Approximate values from a learned model:

Calculations on (Ag,In)Ox-inserted amorphous SiO₂/HfO₂ (inserted cations: 75% Ag, 25% In) with ML-DFT (r2SCAN) (remark: a learned potential made the glass; this method failed a lab check; the HfO2 is largely crystalline) yield a threshold voltage shift ΔVth of -0.812 V. With ML-DFT (r2SCAN), we obtain for (Eu,In)Ox-inserted amorphous SiO₂/HfO₂ (inserted cations: 50% Eu, 50% In) (remark: a learned potential made the glass; this method failed a lab check; the HfO2 is largely crystalline) a threshold voltage shift ΔVth of -0.300 V. Calculations on (Be,P)Ox-inserted amorphous SiO₂/HfO₂ (inserted cations: 75% Be, 25% P) with ML-DFT (r2SCAN) (remark: a learned potential made the glass; this method failed a lab check; the HfO2 is largely crystalline) yield a threshold voltage shift ΔVth of 0.016 V. Calculations on (Ac,Tl)Ox-inserted amorphous SiO₂/HfO₂ (inserted cations: 50% Ac, 50% Tl) with ML-DFT (r2SCAN) (remark: a learned potential made the glass; this method failed a lab check; the HfO2 is largely crystalline) yield a threshold voltage shift ΔVth of -0.909 V. With ML-DFT (r2SCAN), we obtain for (La,Sm)Ox-inserted amorphous SiO₂/HfO₂ (inserted cations: 75% La, 25% Sm) (remark: a learned potential made the glass; this method failed a lab check; the HfO2 is largely crystalline) a threshold voltage shift ΔVth of -0.613 V. Calculations on (Eu,Po)Ox-inserted amorphous SiO₂/HfO₂ (inserted cations: 75% Eu, 25% Po) with ML-DFT (r2SCAN) (remark: a learned potential made the glass; this method failed a lab check; the HfO2 is largely crystalline) yield a threshold voltage shift ΔVth of -0.708 V. Calculations on amorphous SiO2/HfO2 with an oxide layer of 75% V and 25% W with ML-DFT (r2SCAN) (remark: a learned potential made the glass; this method failed a lab check; the HfO2 is largely crystalline) yield a threshold voltage shift ΔVth of -0.221 V. Calculations on the a-SiO₂/a-HfO₂ heterostructure with a ternary oxide interlayer of 50 cation% Ag and 50 cation% Ta at a cation sheet density of 3.6×10¹⁴ cm⁻² with ML-DFT (r2SCAN) (remark: a learned potential made the glass; this method failed a lab check; the HfO2 is largely crystalline) yield a threshold voltage shift ΔVth of -0.670 V. Calculations on amorphous SiO2/HfO2 with an oxide layer of 50% V and 50% In, at 3.6×10¹⁴ cations/cm² with ML-DFT (r2SCAN) (remark: a learned potential made the glass; this method failed a lab check; the HfO2 is largely crystalline) yield a threshold voltage shift ΔVth of -0.146 V. Calculations on an amorphous SiO₂/HfO₂ stack with a layer of rubidium oxide with ML-DFT (r2SCAN) (remark: a learned potential made the glass; this method failed a lab check; the HfO2 is largely crystalline) yield a threshold voltage shift ΔVth of -2.192 V. Calculations on (Tb,Sn)Ox-inserted amorphous SiO₂/HfO₂ (inserted cations: 75% Tb, 25% Sn) with ML-DFT (r2SCAN) (remark: a learned potential made the glass; this method failed a lab check; the HfO2 is largely crystalline) yield a threshold voltage shift ΔVth of -0.333 V. With ML-DFT (r2SCAN), we obtain for (Yb,Pr)Ox-inserted amorphous SiO₂/HfO₂ (inserted cations: 75% Yb, 25% Pr) (remark: a learned potential made the glass; this method failed a lab check; the HfO2 is largely crystalline) a threshold voltage shift ΔVth of -0.359 V. With ML-DFT (r2SCAN), we obtain for amorphous SiO2/HfO2 with an oxide layer of Ta (remark: a learned potential made the glass; this method failed a lab check; the HfO2 is largely crystalline) a threshold voltage shift ΔVth of -0.220 V. With ML-DFT (r2SCAN), we obtain for (Ce,Hf)Ox-inserted amorphous SiO₂/HfO₂ (inserted cations: 50% Ce, 50% Hf) (remark: a learned potential made the glass; this method failed a lab check; the HfO2 is largely crystalline) a threshold voltage shift ΔVth of -0.388 V. With ML-DFT (r2SCAN), we obtain for (Pb,Gd)Ox-inserted amorphous SiO₂/HfO₂ (inserted cations: 75% Pb, 25% Gd) (remark: a learned potential made the glass; this method failed a lab check; the HfO2 is largely crystalline) a threshold voltage shift ΔVth of -0.796 V. With ML-DFT (r2SCAN), we obtain for amorphous SiO2/HfO2 with an oxide layer of 75% Cs and 25% Sr (remark: a learned potential made the glass; this method failed a lab check; the HfO2 is largely crystalline) a threshold voltage shift ΔVth of -2.056 V.